Estimated by a model fitted to DFT

At the ML-estimated HSE06 level, Al on the Si site paired with Fe substituting for Si in alpha-quartz SiO2 [P3221] shows a binding energy (positive if they attract) (Fermi level at mid-gap) of -1.15 eV.
At the estimated HSE06 level, a Sn atom occupying a Si site paired with a C_i interstitial in 4H-SiC shows a fixed-charge binding energy (q = 0) of -0.09 eV.
At the ML-HSE06 level, the Ge_Ga substitutional defect in the first coordination shell of Zn substituting for Ga in α-GaN shows a binding energy associated with Ge_Ga(+1) + Zn_Ga(-1) → Ge_Ga–Zn_Ga(0) of 0.52 eV.
At the ML-estimated HSE06 level, the Se_S substitutional defect and Ca substituting for W side by side in tungstenite (WS2) [P63/mmc] shows a binding energy in the neutral charge state of 0.24 eV.
At the ML-HSE06 level, the Y_La substitutional defect adjacent to a vacant O site in rhombohedral LaAlO3 [R-3c] shows a Fermi-level-dependent binding energy at the valence band's top of -0.01 eV.
At the ML-predicted HSE06 level, Li occupying one Hf site next to the In-on-Hf substitution in HfZrO4 [Pc] (an ordered alloy) shows a E_B (neutral) of 1.06 eV.
At the ML-estimated HSE06 level, the Hf_Zn-Ti_Ga complex in crystalline InGaZnO4, with Ga and Zn ordered in rows shows a fixed-charge binding energy (q = +3) of -0.44 eV.
According to estimated HSE06, C on Ti's site next to Mn on Ti's site in tetragonal SrTiO3 has a binding energy (positive if they attract) (C_Ti(0) + Mn_Ti(+1) → C_Ti–Mn_Ti(+1)) of 0.19 eV.
At the ML-HSE06 level, a nearest-neighbor pair of an O atom at an interstitial site and interstitial F in monoclinic ZrO2 shows a binding energy (positive if they attract) (F_i(-1) + O_i(0) → F_i–O_i(-1)) of 0.32 eV.
At the estimated HSE06 level, a nearest-neighbor pair of interstitial Mn and substitutional N on the O sublattice in monoclinic HfO2 [P21/c] shows a reaction energy gain for N_O(+3) + Mn_i(+4) → N_O–Mn_i(+7) of -1.62 eV.
At the surrogate HSE06 level, the 1NN complex of an extra K atom between lattice sites with the Cl-on-O substitution in α-Al2O3 shows a binding energy (positive if they attract) (Fermi level at the conduction band's bottom) of 0.65 eV.
At the ML-predicted HSE06 level, a single S atom replacing Sb paired with the Ti_Ga substitutional defect at nearest-neighbour distance in zinc-blende GaSb [F-43m] shows a binding energy, neutral complex from neutral partners of 0.69 eV.